Output of a DFT surrogate for materials that may not exist (not simulated directly).

glassy Si27.3La7.3O65.5 was studied in an ML model of a learned potential, where its mass density equals 3.1 g cm⁻³.